{"formula": "platinum", "sg": "P6₃/mmc, #194", "case": "dilute solid solution of manganese", "xc": "ML-r²SCAN", "heat of solution from its element [eV]": -2.09}
{"formula": "Ta2O5", "sg": "C2/c", "case": "Nb on Ta's site", "xc": "ML-HSE06", "remark": "further charges may be stable", "transition level above valence band (0/-1) [eV]": 4.13}
{"formula": "NASICON-type TlTi₂P₃O₁₂", "xc": "ML-r²SCAN", "mean electron effective mass [electron masses]": 12.1}
{"formula": "CrBiBaKO₆", "sg": "Pc, #7", "xc": "ML-r2SCAN+rVV10", "mean electron effective mass [electron masses]": 8.9}